Task: estimate the ML-r2SCANh result for KLi2VO4 (R-3, No. 148) (remark: without LO-TO splitting).
Answer: ω_max(Γ) 917 1/cm

Task: estimate the ML-r2SCAN+U result for Ba2CaZnFe2F14 (C2/c, No. 15) (remark: without LO-TO splitting).
Answer: ω_max(Γ) 565 1/cm

Task: estimate the ML-r2SCAN result for BaCeO3 (R-3) (remark: without LO-TO splitting).
Answer: ω_max(Γ) 577 1/cm

Q: What does ML-r2SCAN give for FePd2B2 (P4/mbm, No. 127) (remark: without LO-TO splitting)?
A: The ω_max(Γ) is 706 1/cm.

Task: estimate the ML-r2SCAN result for LiLa2VO6 (C2, No. 5) (remark: without LO-TO splitting).
Answer: ω_max(Γ) 845 1/cm

Q: What does ML-r2SCAN+rVV10 give for Rb3Sb (Fm-3m, No. 225) (remark: without LO-TO splitting)?
A: The ω_max(Γ) is 105 1/cm.

Task: estimate the ML-r2SCAN+rVV10 result for Mg9Zn3Se6S2O4 (Cc, No. 9) (remark: without LO-TO splitting).
Answer: ω_max(Γ) 562 1/cm

Q: What does ML-r2SCAN+rVV10 give for C16H24AgKN4I12 (I4/m, No. 87) (remark: without LO-TO splitting)?
A: The ω_max(Γ) is 3398 1/cm.

Task: estimate the ML-r2SCAN result for MgHf2N2Se2 (R-3m, No. 166) (remark: without LO-TO splitting).
Answer: ω_max(Γ) 626 1/cm

Task: estimate the ML-r2SCAN result for TlGaS2 (I4/mcm) (remark: without LO-TO splitting).
Answer: ω_max(Γ) 374 1/cm

Q: What does ML-r2SCAN+U give for Cu2In2O5 (Pna2_1, No. 33) (remark: without LO-TO splitting)?
A: The ω_max(Γ) is 643 1/cm.

Q: What does ML-PBEsol+U give for Sb2RuO5 (C2/m) (remark: without LO-TO splitting)?
A: The ω_max(Γ) is 765 1/cm.